These calculated values have been blurred a little, so none is exact

Formula, Symmetry, System, Theory, Remark, Result
rutile SnO2, -, Ta on the Sn site paired with a missing O atom, approximate HSE06, -, pair binding energy at total charge +3 -0.2 eV
zircon-type ZrSiO4, -, interstitial H beside F replacing an O atom, approximate HSE06, -, E_B (neutral) 3.14 eV
CuAu-I ordered InGaAs2, P-4m2, "Sn_In substitution next to a zinc atom occupying a gallium site, an ordered alloy", approximate HSE06, -, pair binding energy at total charge 0 0.85 eV
α-Al2O3, -, Cl on the O site paired with a V_Al vacancy, approximate HSE06, Cl_O–v_Al can rearrange into a lower defect; v_Al can rearrange into a lower defect, charge-conserving binding energy for Cl_O(+1) + v_Al(-2) → Cl_O–v_Al(-1) 3.29 eV